# Estimates from a network trained on simulations for materials that may not exist

| Compound | Space group | System | Functional | Work function φ [eV] |
|---|---|---|---|---|
| Sr10Al3Ge7 | I-4 | (110) surface | ML-r2SCAN | 2.7 |
| CaSrBi2 | #129 | (100) slab | ML-r2SCAN | 3.5 |
| Mn2SnN2 | P42/mbc | (110) surface | ML-r2SCAN | 4.1 |
| Ga3B4PdPt6 | #159 | (10-11) slab | ML-r2SCAN | 4.9 |